Compound & Space group & Method & Result \\
\hline
In4AgGa2 & Pm-3, #200 & ML-r2SCAN, quasi-harmonic to first order & r²SCAN orientation-averaged coefficient of linear thermal expansion at 300 K 20.5 10⁻⁶/K \\
Co2Si2O7 & P-1 & ML-r2SCAN & average linear thermal expansivity at T = 300 K 5.0 10⁻⁶/K \\
SrAg5 & P6/mmm, #191 & ML-r2SCAN, quasi-harmonic to first order & r²SCAN orientation-averaged coefficient of linear thermal expansion at 300 K 19.5 10⁻⁶/K \\
Gd3BiO4Cl4 & Amm2, #38 & ML-r2SCAN, quasi-harmonic to first order & r²SCAN orientation-averaged coefficient of linear thermal expansion at 300 K 14.2 10⁻⁶/K \\
Co10Re11Al5 & P4/mmm, #123 & ML-r2SCAN, quasi-harmonic to first order & r²SCAN orientation-averaged coefficient of linear thermal expansion at 300 K 6.9 10⁻⁶/K \\
TaV3Au4Se12S4 & Pmma, #51 & ML-r2SCAN+rVV10 & average linear thermal expansivity at T = 300 K 10.8 10⁻⁶/K \\
palladium monogermanide & P63/mmc, #194 & ML-r2SCAN, quasi-harmonic to first order & r²SCAN orientation-averaged coefficient of linear thermal expansion at 300 K 13.5 10⁻⁶/K \\
InNb3O9 & P21/c, #14 & ML-r2SCAN, quasi-harmonic to first order & r²SCAN orientation-averaged coefficient of linear thermal expansion at 300 K 6.6 10⁻⁶/K \\
La2NiPN & P21/m, #11 & ML-r2SCAN & average linear thermal expansivity at T = 300 K 9.8 10⁻⁶/K \\
Rh3Ir13 & P4/mmm, #123 & ML-r2SCAN, quasi-harmonic to first order & r²SCAN orientation-averaged coefficient of linear thermal expansion at 300 K 6.6 10⁻⁶/K \\
BiZr4Te3 & P-6m2, #187 & ML-r2SCAN, quasi-harmonic to first order & r²SCAN orientation-averaged coefficient of linear thermal expansion at 300 K 10.0 10⁻⁶/K \\
Sr2AmO4 & Pmmn & ML-r2SCAN, quasi-harmonic to first order & r²SCAN orientation-averaged coefficient of linear thermal expansion at 300 K 10.6 10⁻⁶/K \\
Hf9Re4Si8W6 & P21/m, #11 & ML-r2SCAN, quasi-harmonic to first order & r²SCAN orientation-averaged coefficient of linear thermal expansion at 300 K 5.9 10⁻⁶/K \\
GeSn4 & Ccce & ML-r2SCAN & average linear thermal expansivity at T = 300 K 10.6 10⁻⁶/K \\
Be2Ge2As3P & C2, #5 & ML-r2SCAN & average linear thermal expansivity at T = 300 K 5.9 10⁻⁶/K \\
Nd3TaO7 & C2221, #20 & ML-r2SCAN, quasi-harmonic to first order & r²SCAN orientation-averaged coefficient of linear thermal expansion at 300 K 5.0 10⁻⁶/K \\
ScCr2InN4 & P-3m1 & ML-r2SCAN, quasi-harmonic to first order & r²SCAN orientation-averaged coefficient of linear thermal expansion at 300 K 7.0 10⁻⁶/K \\
ZrFeP & Pnma, #62 & ML-r2SCAN & average linear thermal expansivity at T = 300 K 9.1 10⁻⁶/K \\
TlAg11V12F72 & C2/m & ML-r2SCAN & average linear thermal expansivity at T = 300 K 24.0 10⁻⁶/K \\
Ti3S4 & I4/mmm, #139 & ML-r2SCAN, quasi-harmonic to first order & r²SCAN orientation-averaged coefficient of linear thermal expansion at 300 K 11.8 10⁻⁶/K \\
RuRh3Be16Al4 & P3m1, #156 & ML-r2SCAN, quasi-harmonic to first order & r²SCAN orientation-averaged coefficient of linear thermal expansion at 300 K 8.6 10⁻⁶/K \\
sodium disulfide & R3m, #160 & ML-r2SCAN+rVV10 & average linear thermal expansivity at T = 300 K 29.4 10⁻⁶/K \\
CsIn2SbAs & I4mm, #107 & ML-r2SCAN, quasi-harmonic to first order & r²SCAN orientation-averaged coefficient of linear thermal expansion at 300 K 19.6 10⁻⁶/K \\
Sr3N2 & I4/mmm & ML-r2SCAN & average linear thermal expansivity at T = 300 K 14.4 10⁻⁶/K \\